Estimates, from a fitted model

Table. ML-estimated highest Γ-point phonon frequency [cm^-1].
sodium titanium vanadium oxide NaTi8VO7 = 591
LiMg2GeN3 = 790
intermetallic SmTa6Pb6 = 218
lanthanum aluminum thallium oxide LaAl3Tl4O12 = 749
Na2Lu3Ge3 = 232
Pb(OsO4)2 = 941
neodymium gallium hydride NdGa3H12 = 2156
FeP0.97Ge0.03Se3 [R-3] = 510
Nd0.45Gd0.55AlO3 = 772
YbGeBi0.9Ta0.1O5 = 845
K2NaIn0.98Al0.02F6 = 541
tantalum manganese telluride TaMnTe3 = 220
SiNCl = 1026
CoP2O4 [P21/c] = 1121
Cs2NaMn(PN)6 [P21/c] = 1089
La3W(BrO2)3 = 759
Sr2Nd4SO11 = 904
potassium palladium nitride K2PdN2 = 1064
holmium cadmium sulfide Ho2Cd3S6 = 324
chromium tin telluride CrSnTe3 [R-3] = 251
lithium gold oxide LiAuO2 [Pmmm] = 605
KCa2MnC6O6 [P21/c] = 1730
AuSBr = 417
thulium titanium vanadium oxide TmTi2VO8 = 905